Properties predicted by machine learning for materials that may not exist (not calculations):

Q: What does ML-HSE give for Al4VO7 (Cmcm)?
A: The electronic contribution to the dielectric constant is 2.77.